Estimates for ideal, clean interfaces

formula; theory; remark; work of separation [J/m²]
Mo5Si3(101)/InBO3(10-11) stack; ML-estimated r2SCAN+rVV10; this method failed a lab check: work of separation; 2.2
Cmcm SrSn(001) on P63/mmc NiSb(10-10); ML-estimated r2SCAN+rVV10; -; 1.3
Co2Al9(001)/PbS(110) stack; ML-estimated r2SCAN+rVV10; this method failed a lab check: work of separation; 1.3
CaS(100)/La2O2Se(01-11) stack; ML-estimated r2SCAN+rVV10; -; 1
ZnSe(110)/Rb2S(110) stack; ML-estimated r2SCAN+rVV10; -; 0.6
YSb(100)/ScAuSn(100) stack; ML-estimated r2SCAN+rVV10; this method failed a lab check: work of separation; 1.9
Ti2GaN(0001)/As2Te3(201) stack; ML-estimated r2SCAN+rVV10; this method failed a lab check: work of separation; 3.4
P-6m2 TaN(10-11) on R-3m PdCoO2(01-12); ML-estimated r2SCAN+rVV10; -; 3.9
fcc Co(100)/Ir3Ge7(100) stack; ML-estimated r2SCAN+rVV10; -; 3.2
R-3 YI3(0001) on F-43m ZnS(111)B; ML-estimated r2SCAN+rVV10; -; 0.3
AlP(110)/CuGaS2(101) stack; ML-estimated r2SCAN+rVV10; -; 0.9
Ce(001)–ZnWO4(010) interface; ML-estimated r2SCAN+rVV10; this method failed a lab check: a work of adhesion's change between two substrates; 2.4
CaMg2Bi2(0001)/hexagonal CdS(0001)B stack; ML-estimated r2SCAN+rVV10; -; 1.1
Zr3AlN(001)/ScSi(001) stack; ML-estimated r2SCAN+rVV10; -; 2.4
Ti2GaC(0001)/KrF2(101) stack; ML-estimated r2SCAN+rVV10; this method failed a lab check: work of separation; 9.6
LaMg3(100)/Ti5Te4(110) stack; ML-estimated r2SCAN+rVV10; -; 1.2
Fe3O4(100)/LaGa2(10-12) stack; ML-estimated r2SCAN+rVV10; -; 1.8
Ru(0001)–SrSnO3(001) interface; ML-estimated r2SCAN+rVV10; this method failed a lab check: a work of adhesion's change between two substrates; 2.2
Fm-3m CaO(100) on P42/mnm MgSb2O6(101); ML-estimated r2SCAN+rVV10; -; 1
Ta3B2(100)/MoP(10-10) stack; ML-estimated r2SCAN+rVV10; -; 4.3
AlGaN2(100) [wurtzite (11-20)]/WO3(001) stack; ML-estimated r2SCAN+rVV10; -; 1.1
PtGe2(110)/ScPdSb(100) stack; ML-estimated r2SCAN+rVV10; this method failed a lab check: work of separation; 1.6
Fm-3m Ni(100) on F-43m GaAs(100); ML-estimated r2SCAN+rVV10; this method failed a lab check: work of separation; 3.3
Pd(001)–Sn-ended SrSnO3(010) interface; ML-estimated r2SCAN+rVV10; this method failed a lab check: a work of adhesion's change between two substrates; 1.9